# Predictions of a model fitted to DFT (not calculations)

I4/mcm Ta2B(101) on P213 CoSi(100) was studied in ML-r2SCAN+rVV10, where its contact potential difference Φ(Ta2B) − Φ(CoSi) equals -0.9 eV.

Within ML-r2SCAN meta-GGA, Sc6Al4Co5Si10Ru5 (Pmc21) is found to have a DOS at the Fermi level of 0.36 per eV per atom.